At the ML-DFT-r2SCAN level, the monoclinic LiN₃(11-1) surface (C2/m) shows a γ_surf of 0.2 J m-2.